# Properties predicted by machine learning for real and hypothetical materials

Task: estimate the ML-r2SCAN result for LiGaRh4S8 (F-43m, no. 216).
Answer: longitudinal d_max 1.0 pC/N

Task: estimate the ML-r2SCAN result for BeMgSi2P4 (I-4, no. 82).
Answer: longitudinal d_max 0.6 pC/N

Task: estimate the ML-r2SCAN+rVV10 and r2SCAN result for Ba2CdP2 (Cmc21).
Answer: longitudinal d_max 14.3 pC/N

Q: What does ML-r2SCAN+U+rVV10 and HSE06 give for Fe8GeH7O17 (Amm2)?
A: The longitudinal d_max is 2.7 pC/N.

Q: What does ML-r2SCAN+rVV10 and r2SCAN give for CdI2 (P63mc)?
A: The longitudinal d_max is 0.9 pC/N.

Q: What does ML-r2SCAN give for CaSrY4O8 (Pmc21)?
A: The longitudinal d_max is 2.8 pC/N.

Q: What does ML-r2SCAN and HSE06 give for RuPb3F12 (P2_1, no. 4)?
A: The longitudinal d_max is 11.3 pC/N.

Task: estimate the ML-r2SCAN result for Ca6Nb7AlO25 (Pnc2, no. 30).
Answer: longitudinal d_max 8.8 pC/N